At the ML-r2SCAN+rVV10 level, Mg$_3$Te$_2$S [Pmc2$_1$] shows a formation energy per atom of -1.2 eV atom⁻¹.
According to ML-HSEsol, CuZn$_2$AlFe$_4$ [I-4] has a formation energy per atom of 0.0 eV atom⁻¹.